Q: What does ML-DFT-r2SCAN give for tetragonal Mg5Co4Au (P4/mmm, #123)?
A: The estimated band gap Eg is 0.00 eV.

Q: What does ML-r2SCAN+rVV10 give for Pm-3m CsAu(110) on F-43m CdSe(110) (remark: this method failed a lab check)?
A: The work of separation is 0.63 J m⁻².